# Output of a DFT surrogate for materials that may not exist

* triclinic Nd2Si3MoO12 (P-1): ML-r2SCAN meta-GGA electronic permittivity 3.44
* orthorhombic NaNbO3 (Cmc21): ML-HSE06 hybrid DFT electronic permittivity 4.21
* monoclinic Y2Si3B2O12 (C2/c): ML-HSE06 hybrid DFT electronic permittivity 2.94
* K4Ba2SnP4 (P21/c): ML-r2SCAN and r2SCAN+rVV10 electronic permittivity 6.12
* Mg3RuO4 (I-43m): ML-r2SCAN meta-GGA electronic permittivity by r2SCAN 4.64
* tetragonal Ba6SrFe2O9 (I4mm): ML-PBEsol+U, on the structure from r2SCAN+U electronic permittivity 4.76
* triclinic Zn3Fe2Te3MoO18 (P-1): ML-r2SCANh electronic permittivity 4.43
* cubic CuZrO3 (Pm-3m): ML-PBE0 electronic permittivity 5.19
* triclinic Ra2In2O5 (P-1): ML-r2SCAN meta-GGA electronic permittivity by r2SCAN 4.22
* monoclinic InP3O9 (Cc): ML-HSE06 hybrid DFT electronic permittivity 2.45
* CaCd3Zr2Sn2O12 (P1): ML-HSE06, on the structure from HSEsol electronic permittivity in HSE06 4.15
* orthorhombic BeInAl2GeN5 (C2221): ML-r2SCAN meta-GGA electronic permittivity by r2SCAN 5.04
* ScTa3N6 (Cmmm): ML-r2SCANh electronic permittivity 10.6
* trigonal Li6BaCa3P2N8 (P-3m1): ML-r2SCAN meta-GGA electronic permittivity by r2SCAN 4.87
* Ca2HfO4 (Pbca): ML-r2SCAN meta-GGA electronic permittivity 3.74
* rhombohedral GaCr(BO3)2 (R-3): ML-r2SCAN+U and HSE06 electronic permittivity 3.66
* orthorhombic Sr4Ca8GeS13 (Cmmm): ML-r2SCAN meta-GGA electronic permittivity by r2SCAN 4.85
* FeTe2 (Pnnm): ML-HSE06 hybrid DFT electronic permittivity 16.3
* triclinic CuGe2O5 (P-1): ML-HSE06 hybrid DFT electronic permittivity 3.47
* rhombohedral K2LiPrH6 (R-3m): ML-HSE06 hybrid DFT electronic permittivity 3.33
* tetragonal Cu2SiS3 (P42/mnm): ML-HSE06 hybrid DFT electronic permittivity 6.29
* triclinic Pb4Zr2Ta2O13 (P1): ML-HSE06 hybrid DFT electronic permittivity 5.26
* rhombohedral Ba2BC3O5N3 (R3): ML-HSE06 hybrid DFT electronic permittivity 2.97
* triclinic Si(HPO4)2 (P1): ML-r2SCAN meta-GGA electronic permittivity 2.42